Estimated by a model fitted to DFT

Within surrogate HSE06, substitutional Br on the O site adjacent to a single Lu atom replacing Hf in monoclinic HfO2 (P21/c) (remark: shallow levels aren't counted) is found to have a location of ε(+2/0) above the valence band edge of 1.08 eV.
Within ML-HSE06, the nearest-neighbour pair of an extra H atom between lattice sites and P substituting for Zn in sphalerite (ZnS) (remark: shallow levels aren't counted) is found to have a thermodynamic 0/-1 level above the valence band of 3.05 eV.
The Al_Ge-Li_Ge complex in zinc-blende SiGe (an ordered alloy) was studied in ML-estimated HSE06, where its fixed-charge binding energy (q = -3) equals -0.42 eV.
P in place of one Si atom beside Lu replacing a Si atom in α-quartz SiO2 was studied in surrogate HSE06, where its binding energy evaluated at the conduction band's bottom equals 0.37 eV.
Ca substituting for Mg with an empty Mg lattice site as its nearest neighbour in B1 MgO was studied in ML-HSE06, where its pair binding energy (Ca_Mg(0) + v_Mg(-2) → Ca_Mg–v_Mg(-2)) equals 0.19 eV.
A nearest-neighbor pair of a N atom at an interstitial site and substitutional Ta on the Zr sublattice in Hf0.5Zr0.5O2 in hafnia's polar orthorhombic form, with Hf and Zr in alternate (001) planes was studied in ML-predicted HSE06 (remark: shallow levels aren't counted), where its location of ε(0/-1) above the valence band edge equals 4.78 eV.
The B_Si-P_Hf complex in hafnon, HfSiO4 was studied in surrogate HSE06, where its binding energy (positive if they attract) (B_Si(-1) + P_Hf(-1) → B_Si–P_Hf(-2)) equals 0.07 eV.
Within ML-HSE06, Mn on La's site next to a vacancy of O in hexagonal La2O3 (remark: shallow levels aren't counted) is found to have a 0/-1 level relative to the VBM of 3.97 eV.
Within ML-estimated HSE06, the F_C-F_Si pair in 4H-SiC (P63mc) is found to have a binding energy in the neutral charge state of 5 eV.
Within surrogate HSE06, P in place of one Al atom next to Si on the Al site in zinc-blende AlAs (remark: shallow levels aren't counted) is found to have a ε(+2/+1) referenced to the valence band edge of 0.79 eV.
Interstitial C next to interstitial F in wurtzite BeO (P63mc) was studied in surrogate HSE06, where its energy lowering upon pairing, C_i(+3) + F_i(0) → C_i–F_i(+3) equals 3.13 eV.
Within ML-predicted HSE06, the 0 state of Se_int in Si2N2O (orthorhombic) is found to have a hopping barrier for long-range diffusion of 0.65 eV.